Calculated results with some random noise added

Q: What does approximate HSE06 give for the Fe<sub>Ga</sub>–H<sub>i</sub> complex in β-gallium oxide (C2/m, #12)?
A: The transition level above valence band (+2/+1) is 0.53 eV.

Task: estimate the approximate HSE06 result for Sc vacancy in cubic Sc2O3 (Ia-3) (remark: the host may rearrange around v_Sc(+2); the host may rearrange around v_Sc(+1); a lower state of v_Sc(+2) may be missing).
Answer: transition level above valence band (+2/+1) 0.75 eV